ML-r²SCAN predicts that KC2O2N5 (P-1, No. 2) has an elastic tensor component C44 of 9.4 GPa.